## Ge$_{14}$H$_{10}$Cu$_{2}$O$_{6}$ (space group No. 14)
ML-r²SCAN+rVV10 results
zero point energy: 102 meV/atom

## MnAsO4 (space group P21/c)
ML-r²SCAN+U results
zero point energy: 76 meV/atom

## ZrRuBi (space group Pnma)
ML-r2SCAN results
zero point energy: 24.0 meV/atom

## Ga2FeMoO6 (space group #146)
ML-r²SCAN+U results
zero point energy: 67.3 meV/atom